compound & space group & theory & remark & result \\
\hline
β-Al1.25In0.5Ga0.25O3/β-Al0.75Ga1.25O3 on β-In0.25Ga1.75O3(010) & - & an ML model of a dielectric-dependent hybrid+SOC & this method failed a lab check & barrier height for holes going from β-Al$_{1.25}$In$_{0.5}$Ga$_{0.25}$O$_3$ to β-Al$_{0.75}$Ga$_{1.25}$O$_3$ -0.20 eV \\
trigonal HfP$_2$O$_6$F$_2$ & P-3m1 & ML-r2SCAN and r2SCAN+rVV10 & - & ε(0) 6.51 \\